Formula & Space group & Theory & Dimensionless Fröhlich coupling strength for electrons \\
\hline
Na3Ca(CO3)(PO4) & P21, monoclinic & ML-r2SCAN meta-GGA & 3.9 \\
FrRbAu4P2 & Cmce, orthorhombic & ML-r2SCAN meta-GGA & 0.95 \\
Cs13Hf9Br2O33 & R-3m & ML-r2SCAN meta-GGA & 7.5 \\
BaYBS4 & P21/m, monoclinic & ML-r2SCAN meta-GGA & 2.66 \\
BiGaO2S & P4mm, tetragonal & ML-r2SCAN meta-GGA & 1.11 \\
potassium lutetium sulfide (KLuS2) & P63/mmc, hexagonal & ML-r2SCAN+rVV10 and r2SCAN & 1.89 \\
Zn2SnGeTe4 & I-4, tetragonal & ML-r2SCAN meta-GGA & 0.38 \\
MgZnS2 & Pmn21 & ML-r2SCAN meta-GGA & 0.73 \\
Gd2MoO6 & I41/acd, tetragonal & ML-r2SCAN meta-GGA & 5.7 \\
YVO4 & I41/a & ML-r2SCAN meta-GGA & 4.1 \\
Al3Ga2Ag6BSe12 & P42/mnm, tetragonal & ML-r2SCAN+rVV10 and r2SCAN & 0.45 \\
Na2ZnGe3O8 & P21 & ML-r2SCAN meta-GGA & 2.34 \\
Ga2SiTe & P-4m2, tetragonal & ML-r2SCAN+rVV10 and r2SCAN & 0.112 \\
LiBa2PtO6 & R-3m & ML-r2SCAN meta-GGA & 2.78 \\
ZrTi2O6 & P-31m, trigonal & ML-r2SCAN meta-GGA & 3.25 \\
BiAlO2Se & P4mm, tetragonal & ML-r2SCAN meta-GGA & 1.10 \\
Na10B14O25Cl2 & F23, cubic & ML-r2SCAN meta-GGA & 3.68 \\
Cs2K2TlTcO7 & P21 & ML-r2SCAN meta-GGA & 8.0 \\
Rb5Li6B11O22 & C2, monoclinic & ML-r2SCAN meta-GGA & 4.4 \\
Ba2GeS4 & Ama2, orthorhombic & ML-r2SCAN+rVV10 and r2SCAN & 2.35 \\
ScHfPS2 & P3m1, trigonal & ML-r2SCAN+rVV10 and r2SCAN & 0.95 \\
Y2ZrS5 & Pnma, orthorhombic & ML-r2SCAN meta-GGA & 1.14 \\
RaPtV2O8 & C2/m & ML-r2SCAN meta-GGA & 3.8 \\
InAlTeO6 & P-31c, trigonal & ML-r2SCAN meta-GGA & 1.37 \\